Approximate values: calculated results with some random noise added.

If you need the CBO (Ga2O3 − Ta2O5) for the rhombohedral Ga2O3(01-12)/monoclinic Ta2O5(100) interface, approximate r²SCAN+rVV10 with HSE06 band edges gives about -0.2 eV.
Approximate r²SCAN+rVV10 with HSE06 band edges puts the CBO (InGaSb2 − SnO) for the tetragonal InGaSb2(100) [zincblende (110)]/tetragonal SnO(001) interface at about -0.57 eV.
Modelling the hexagonal YCuO2(11-20)/trigonal Te(10-10) interface with approximate r²SCAN+rVV10 with HSE06 band edges, one finds that the CBO (YCuO2 − Te) is about 2.77 eV.
The predicted CBO (CdCN2 − LaBr3) for the rhombohedral CdCN2(01-12)/hexagonal LaBr3(10-11) interface, using approximate r²SCAN+rVV10 with HSE06 band edges, is about 0.19 eV.
The approximate r²SCAN+rVV10 with HSE06 band edges CBO (Bi2Te2Se − Sr3P4) for the rhombohedral Bi2Te2Se(0001)/orthorhombic Sr3P4(010) interface is about -1.42 eV.
Method: approximate r²SCAN+rVV10 with HSE06 band edges; property: CBO (RuGe − BaNiO3); structure: P213 RuGe(100) on P63/mmc BaNiO3(11-20); value: -0.02 eV.
Using approximate r²SCAN+rVV10 with HSE06 band edges, we find that the CBO (TiO2 − CaWO4) for the TiO2(112) [I41/amd]/scheelite CaWO4(001) interface is -1.2 eV.
Approximate r²SCAN+rVV10 with HSE06 band edges | the cubic Y3Al5O12(110)/cubic CdS(110) interface | CBO (Y3Al5O12 − CdS) | 2.62 eV
System: the rhombohedral InF3(01-12)/cubic Cu3TaSe4(110) interface; functional: approximate r²SCAN+rVV10 with HSE06 band edges; CBO (InF3 − Cu3TaSe4): about -1.2 eV.
What does approximate r²SCAN+rVV10 with HSE06 band edges give for the CBO (ZrO2 − HfSiO4) of the tetragonal ZrO2(100)/zircon-type HfSiO4(101) interface? -1.43 eV.
Property: CBO (GdNbO4 − SnO2); system: C2/c GdNbO4(110) on P42/mnm SnO2(100) (remark: 4f levels left out); approximate r²SCAN+rVV10 with HSE06 band edges value: 3.35 eV.
